ML-r2SCAN gives the (110) surface plane of C-type Pr$_{2}$O$_{3}$ (remark: 4f levels left out) an E$_{vac}$ − E$_{VBM}$ of 4.5 eV.

ML-r2SCAN+rVV10 gives Sb and Ba on each other's sites in BaSb3 (space group Pm-3m) (charge: 0) an antisite pair formation energy (nearby sites) of 1.9 eV.

ML-r2SCAN gives Y$_{6}$Re$_{5}$Ge (space group Immm, no. 71) a ΔE$_{f}$ of -0.1 eV atom⁻¹.

ML-HSE06 + SOC predicts that a Ge$_{0.90625}$Si$_{0.09375}$/Al$_{0.375}$In$_{0.625}$P heterostructure on InP(001) (remark: this method failed a lab check) has a conduction-band offset (In$_{0.625}$Al$_{0.375}$P minus Si$_{0.09375}$Ge$_{0.90625}$) of 0.6 eV.

ML-r2SCAN+rVV10 with HSE06 band edges predicts that a film of β-Ta$_{2}$N(10$\bar{1}$0) on zinc-blende BeTe(111)A, fit 3 (remark: this method failed a lab check) has an n-type Schottky barrier height of 1.5 eV.

ML-r2SCAN+rVV10 with HSE06 band edges gives a film of orthorhombic W$_{2}$C(101) on rhombohedral GeSb$_{2}$Te$_{4}$(0001) (remark: this method failed a lab check) an n-type Schottky barrier height of 0.1 eV.

ML-r2SCAN predicts that InGeO (space group Fm$\bar{3}$m, no. 225) has a predicted band gap of 0.0 eV.

ML-r2SCAN+rVV10 gives amorphous Sn60As40 oxide (remark: a learned potential made the glass) a modulus of elasticity in tension of 88 GPa.

ML-r2SCAN with HSE06 band edges predicts that interstitial H in Cd3BeS4 (space group P-43m) (in the growth that favours it most) (remark: further charges may be stable) has a formation energy with the Fermi level at midgap of 1.4 eV.

ML-HSE06 with spin-orbit coupling where it matters, over all directions gives GaSiTe (space group R$\bar{3}$m, no. 166) (carriers: electrons) an average electron effective mass of 0.3 m_0.

ML-r2SCAN gives the (10-12) surface of ScBePd (space group P63/mmc) a surface energy σ of 1.4 J/m2.

ML-r2SCAN gives the (0001) surface of LiYTe2 (space group R-3m) (from the bulk band edges) an E$_{vac}$ − E$_{VBM}$ of 4.2 eV.

ML-r2SCAN+rVV10 predicts that double-layer ZrOsS$_{4}$ (remark: this method failed a lab check) has a W$_{sep}$ of 0.33 J/m2.

ML-r2SCAN+rVV10 gives an Ag(111) coating on SiO$_{2}$(111) (α-cristobalite type) (remark: this method failed a lab check) an ideal work of separation of 0.6 J/m2.

ML-r2SCAN gives the (01$\bar{1}$2) surface plane of Sr$_{2}$Zr$_{4}$V$_{5}$PbO$_{11}$ (space group R3m, no. 160) an E$_{vac}$ − E$_{F}$ of 2.8 eV.

ML-r2SCAN predicts that Y$_{2}$Hf$_{2}$Sn$_{2}$N (space group Pmc2$_{1}$, no. 26) has a bulk modulus K of 99 GPa.

ML-r2SCAN gives the (010) surface plane of In$_{3}$Sn$_{2}$Ge (space group C2, no. 5) an E$_{vac}$ − E$_{F}$ of 4.2 eV.

ML-r2SCAN predicts that BrCrLaO4 (space group C2/m) has a ΔE$_{f}$ of -2.5 eV atom⁻¹.

ML-r2SCAN+rVV10 gives 1L-h-BN on a HfTe$_{2}$ electrode a W$_{ad}$ (unrelaxed) of 0.2 J/m2.

ML-r2SCAN gives the (110) surface plane of K$_{2}$SiF$_{6}$ (space group Fm$\bar{3}$m, no. 225) a surface energy σ of 0.2 J/m2.

ML-r2SCAN+U gives Li$_{2}$Ni$_{4}$As$_{3}$P$_{3}$O$_{20}$ (space group Pc, no. 7) a shear modulus of 61 GPa.

ML-r2SCAN, without spin-orbit coupling, over all directions predicts that RaCa$_{3}$Mg$_{4}$O$_{8}$ (space group I4$_{1}$/amd, no. 141) has an average electron effective mass of 0.5 m_0.

ML-r2SCAN+rVV10 gives glassy GeAsTeSe (atomic ratio Ge:As:Te:Se = 20:25:43:12) (remark: a learned potential made the glass) a volumetric mass density of 5.1 g/cm3.

ML-r2SCAN gives OsGaAl$_{2}$ (space group P6$_{3}$/m, no. 176) (for T = 300 K) an isotopically pure lattice thermal conductivity of 6 W m⁻¹ K⁻¹.